Estimates from a network trained on simulations (not calculations)

Calculations on amorphous yttrium silicon aluminum oxide (Y0.42Si0.34Al0.24O1.67) with ML-HSE06 (remark: a learned potential made the glass) yield a predicted gap with tail states of 5.6 eV.
With ML-r2SCAN, we obtain for N-terminated diamond(110) contacted by YSi a specific interfacial energy of 4.5 J m⁻².
Calculations on monolayer TiS3 on NiSi2(110) with ML-r2SCAN+rVV10 with HSE06 band edges (remark: this method failed a lab check) yield a Schottky barrier Φ_n of 0.2 eV.
Calculations on Si3Ag12Hg3Au2S16 in I-42m (at 300 K) with ML-r2SCAN yield an isotopically pure lattice thermal conductivity of 0.24 W/m·K.
With an ML model of a dielectric-dependent hybrid + spin-orbit coupling, we obtain for LaYO3/CaSnO3 on BiIn0.5Y0.5O3(001) (remark: this method failed a lab check) a band offset CBM(CaSnO3) − CBM(LaYO3) of -3.3 eV.
With ML-r2SCAN, we obtain for Dy9MgCrGa3Te8 in P1 a plasma frequency of 1.3 eV.
Calculations on a cubic BaMoO3(100)/cubic In2O3(100) stack with ML-r2SCAN+rVV10 with HSE06 band edges (remark: this method failed a lab check) yield a Schottky barrier Φ_n of -0.4 eV.
With ML-r2SCAN+rVV10, we obtain for amorphous Sn-Te-Ge-Si (30 at.% Te, 22 at.% Ge and 14 at.% Si, balance Sn) (remark: a learned potential made the glass) a density (d) of 5.4 g/cc.
With ML-r2SCAN+rVV10, we obtain for SnLi6GeSb6Te14 in R3, #146 a bulk modulus K of 33 GPa.
With ML-r2SCAN, we obtain for Ca5(BO3)3F in Pnma an effective mass of holes of 4 m_e.
Calculations on a (001)-oriented surface of FeMn2C3 in I4/mmm, #139 with ML-RPBE yield a RPBE adsorption energy of H of -0.1 eV.
With ML-r2SCAN with HSE06 band edges, we obtain for 6H-SiC(0001) contacted by MoNi3 (remark: this method failed a lab check) a Schottky barrier Φ_n of 1.3 eV.